Task: estimate the ML-r2SCAN+rVV10 result for triclinic La₂AlAs₃ (P1) (at 300 K).
Answer: 100 × τ_4ph⁻¹/τ_total⁻¹ for heat-carrying modes 4.86

Task: estimate the ML-r²SCAN result for trigonal K₃LiMo₂O₈ (P3̄m1) (at 300 K).
Answer: 100 × τ_4ph⁻¹/τ_total⁻¹ for heat-carrying modes 32.1

Task: estimate the ML-r2SCAN+U result for orthorhombic Mg₄Mo₃O₁₂ (Pnma) (at 300 K).
Answer: 100 × τ_4ph⁻¹/τ_total⁻¹ for heat-carrying modes 6.8

Q: What does ML-r2SCAN+U give for SrMn(SO4)2 (P-1) (at 300 K)?
A: The 100 × τ_4ph⁻¹/τ_total⁻¹ for heat-carrying modes is 22.0.